Values estimated by a neural network for materials that may not exist (not first-principles results)

With ML-DFT (r2SCAN), we obtain for the interchange of one Ga atom and one V atom in GaVCo$_2$ (space group Fm-3m) (charge: 0) a total energy change on exchanging the positions of two nearby atoms of 1.38 eV.

Calculations on the (105) facet of W$_9$Pt$_{10}$Ta$_6$Ba$_2$ (space group I4/mmm) with ML-DFT (r2SCAN) yield a work function Φ of 3.83 eV.

With ML-DFT (r2SCAN), we obtain for Sn$_2$Cu$_2$HfY (space group P-3m1) an enthalpy of formation of -0.46 eV atom⁻¹.

With ML-HSE06 + spin-orbit coupling, we obtain for the ZnS–In$_{0.3125}$Al$_{0.6875}$As$_{0.1875}$P$_{0.8125}$ heterointerface, pseudomorphic on InP(001) (remark: this method failed a lab check) a VBO (ZnS − In$_{0.3125}$Al$_{0.6875}$As$_{0.1875}$P$_{0.8125}$) of -0.58 eV.